| crystal | symmetry | functional | shear modulus μ [GPa] |
|---|---|---|---|
| SrSc2Hf2As2S | I4/mmm | ML-r2SCAN | 46.7 |
| Na3GdBr6 | P21/c, No. 14 | ML-r2SCAN+rVV10 | 9.9 |
| LiPuHfS4 | Imma | ML-r2SCAN+rVV10 | 24.2 |
| Ba2InAlSe5 | P42/mbc, No. 135 | ML-r2SCAN+rVV10 | 18.8 |
| Na7CaY3Al2Se11 | P21/c, No. 14 | ML-r2SCAN+rVV10 | 24.9 |
| Ti4NiC2 | Cmcm, No. 63 | ML-r2SCAN | 116 |
| CaLaMg | I4mm | ML-r2SCAN | 15.8 |
| HfSnRu2 | Fm-3m | ML-PBEsol | 118 |